A fitted model's guesses for possibly hypothetical materials.

ML-r2SCAN with HSE06 band edges predicts that TiZn2/AlAs(110) (remark: this method failed a lab check) has a barrier height Φ_Bn of 0.7 eV.
ML-r2SCAN with HSE06 band edges predicts that substitutional zinc on the aluminum site in AgCuAl2O4 (P-6m2, No. 187) (defect formation energy minimized over growth conditions) (remark: further charges may be stable) has a formation energy (E_F = E_g/2) of 0.1 eV.
ML-DFT-r2SCAN predicts that a Cr3Y/ZrO2 stack (remark: a learned potential made the glass) has an ideal work of separation with unrelaxed surfaces of 3.8 J m-2.
ML-DFT-r2SCAN gives Ga and Pt on each other's sites in SrPtGa2 (Cmcm) (charge: 0) an E_f (close antisite pair) of 1.1 eV.
ML-DFT-r2SCAN gives a dilute Ir solute in Mn (Fm-3m, No. 225) a solution energy referenced to the solute's elemental chemical potential of -1.1 eV.
ML-DFT-r2SCAN predicts that Sc8Pb2O (C2/m, No. 12) has a shear modulus of elasticity of 36 GPa.
ML-r2SCAN with HSE06 band edges predicts that YNi3/InAlAs2(110) (remark: this method failed a lab check) has a barrier height Φ_Bn of 0.3 eV.
ML-DFT-HSE06 gives antisite vanadium on the oxygen sublattice in KVOCl4 (C2, No. 5) (remark: further charges may be stable) a (0/-) charge transition level above the VBM of 2.5 eV.
ML-DFT-HSE06 gives a vacancy on the bismuth sublattice in FrCsGe2Bi2 (P-1, No. 2) (remark: further charges may be stable) a (+/0) charge transition level above the VBM of 0.5 eV.
ML-r2SCAN+rVV10 predicts that Rb2Sr6Sb5HO (I4/mcm, No. 140) has an electron effective mass of 1.1 mₑ.
ML-r2SCAN+U predicts that Mg2P2O7 (C2/m, No. 12) has an electron effective mass of 0.5 mₑ.
ML-r2SCAN+rVV10 predicts that I4/mmm La2O2Te(102) on P42/mnm SnO2(100) (remark: this method failed a lab check) has a work of separation of 0.9 J m-2.
ML-r2SCAN+rVV10 and HSE06 gives C28H36S2 (P-1, No. 2) a static dielectric constant ε_0 of 3.7.
ML-r2SCAN with HSE06 band edges predicts that ErGa2/GaN(0001) (remark: this method failed a lab check; 4f levels left out) has a barrier height Φ_Bn of 0.8 eV.
ML-DFT-r2SCAN gives TiPd7Zn2 (I4/mmm, No. 139) a B_0 of 167 GPa.
ML-r2SCAN+rVV10 with HSE06 band edges gives Tl(0001) on Zr-ended CaZrO3(010) (orthorhombic perovskite structure) a barrier height Φ_Bn of 2.0 eV.
ML-r2SCAN+rVV10 predicts that BaIn4P4Te (P3m1, No. 156) has a formation enthalpy of -0.6 eV/atom.
ML-DFT-r2SCAN gives a (101) slab of Li3Zn2Be2Al3Te10 (P21, No. 4) a surface formation energy of 0.3 J m-2.
ML-DFT-r2SCAN predicts that Ti4Ge3Pb2O18 (P31m) has a shear modulus of elasticity of 71 GPa.
ML-DFT-r2SCAN gives a (11-21) slab of CePdCu (P-62m, No. 189) a r2SCAN-calculated adsorption energy E_ads for CO of -1.6 eV.
ML-r2SCAN+rVV10 with HSE06 band edges predicts that a film of Na(110) on thortveitite-type Sc2Si2O7(111) has a barrier height Φ_Bn of 1.1 eV.
ML-r2SCAN+rVV10 gives Sn0.71Zn0.16In0.06Te0.07O1.81 glass (remark: a learned potential made the glass) a Young modulus of 117 GPa.
ML-DFT-r2SCAN gives the (112) surface of Na2B4O7 (P-1) a surface formation energy of 0.5 J m-2.
ML-r2SCAN with HSE06's shift predicts that Se29Si20Te51 glass (remark: a learned potential made the glass; this method failed a lab check) has a predicted optical band gap E_g from the Tauc plot of 1.0 eV.
ML-DFT-r2SCAN gives TaGe2/Cd2SeTe(110) an interface energy E_int of 1.2 J m-2.
ML-DFT-HSE06 gives the (130) surface of NiTeO4 (Cmcm) (from the bulk band edges) an ionization energy of 8.7 eV.
ML-r2SCAN with HSE06 band edges gives NiAs2 on 3C-SiC(001) (remark: this method failed a lab check) a barrier height Φ_Bn of 0.6 eV.
ML-r2SCAN+rVV10 gives the (010) surface of Cd2MgSe3 (Cc) an ionization energy of 6.3 eV.
ML-r2SCAN+rVV10 gives KGaAt4 (P21/c, No. 14) a hole effective mass m_h* of 1.4 mₑ.
ML-r2SCAN with HSE06 band edges gives S on F's site in RbMgF3 (Pm-3m) (remark: further charges may be stable) a (0/-) charge transition level above the VBM of 5.3 eV.
an ML model of a dielectric-dependent hybrid with spin–orbit coupling predicts that β-Al0.5In0.5GaO3/β-Al0.25Ga1.75O3 on β-Sc0.25In1.75O3(001) (remark: this method failed a lab check) has a valence band offset (β-Al0.5In0.5GaO3 relative to β-Al0.25Ga1.75O3) of 0.1 eV.
ML-RPBE predicts that a (100) slab of Pt2MnGe (Cmcm, No. 63) has an energy of chlorine adsorption with the revised Perdew–Burke–Ernzerhof (RPBE) functional of -0.9 eV.